ML-r²SCAN+rVV10 gives Zn₄YLiSb₆P₂ (Cmc2₁) (remark: without LO-TO splitting) a top zone-centre optical mode of 398 cm-1.
ML-r²SCAN gives BaPdNb₂O₈ (P312) (remark: without LO-TO splitting) a top zone-centre optical mode of 794 cm-1.
ML-r²SCAN gives TKPP (P6₃/mmc) (remark: without LO-TO splitting) a top zone-centre optical mode of 1184 cm-1.
ML-r²SCAN+U gives Cr₃Mn₂K₆F₂₄ (I-4) (remark: without LO-TO splitting) a top zone-centre optical mode of 679 cm-1.
ML-r²SCAN+rVV10 gives TlSn(C₂O₄)F·H₂O (P-1) (remark: without LO-TO splitting) a top zone-centre optical mode of 3359 cm-1.
ML-r²SCAN predicts that VRuO₄ (P2) (remark: without LO-TO splitting) has a top zone-centre optical mode of 749 cm-1.
ML-r²SCAN gives PbLa₈Ge₅ (P6/mmm) (remark: without LO-TO splitting) a top zone-centre optical mode of 167 cm-1.
ML-r²SCAN gives Ba₃GeO₅ (I4/mcm) (remark: without LO-TO splitting) a top zone-centre optical mode of 754 cm-1.
ML-r²SCAN+U predicts that FeTi₄Ge₂NbO₁₆ (C2/m) (remark: without LO-TO splitting) has a top zone-centre optical mode of 827 cm-1.
ML-r²SCAN predicts that CdAg₄Ge₂S₇ (Cc) (remark: without LO-TO splitting) has a top zone-centre optical mode of 411 cm-1.
ML-r²SCAN+rVV10 gives xenon tetrafluoride (P2₁/c) (remark: without LO-TO splitting) a top zone-centre optical mode of 590 cm-1.
ML-r²SCAN+rVV10 predicts that Sr₁₂SbMoP₃S₁₀ (P4/mmm) (remark: without LO-TO splitting) has a top zone-centre optical mode of 322 cm-1.
ML-r²SCAN+rVV10 predicts that GaRbSe₃ (R-3) (remark: without LO-TO splitting) has a top zone-centre optical mode of 299 cm-1.
ML-r²SCAN gives InGeSe₃ (P-31m) (remark: without LO-TO splitting) a top zone-centre optical mode of 320 cm-1.
ML-r²SCAN gives GaLaOS₂ (Pca2₁) (remark: without LO-TO splitting) a top zone-centre optical mode of 530 cm-1.
ML-r²SCAN+U gives NiCuMnO₄ (R3m) (remark: without LO-TO splitting) a top zone-centre optical mode of 671 cm-1.
ML-r²SCAN gives In₂Al₂Mn₆Te₃Se₃O₃₆ (P4₂/m) (remark: without LO-TO splitting) a top zone-centre optical mode of 891 cm-1.
ML-r²SCAN predicts that Mg10Ti2Zn3Cu2Te12S5 (Cm) (remark: without LO-TO splitting) has a top zone-centre optical mode of 352 cm-1.
ML-r²SCAN predicts that LuYB₂O₆ (P-1) (remark: without LO-TO splitting) has a top zone-centre optical mode of 1301 cm-1.
ML-r²SCAN+U predicts that ZnSr₂Ge₂S₇ (P2₁2₁2) (remark: without LO-TO splitting) has a top zone-centre optical mode of 437 cm-1.
ML-r²SCAN gives V₂TiBaO₈ (P-3m1) (remark: without LO-TO splitting) a top zone-centre optical mode of 994 cm-1.
ML-r²SCAN gives SnZr₃O₈ (I-42m) (remark: without LO-TO splitting) a top zone-centre optical mode of 706 cm-1.
ML-r²SCAN gives Ba2Sr2Mg4Al2Sb2O19 (R3) (remark: without LO-TO splitting) a top zone-centre optical mode of 824 cm-1.
ML-r²SCAN+rVV10 gives CrBa₅N₅ (C2/m) (remark: without LO-TO splitting) a top zone-centre optical mode of 852 cm-1.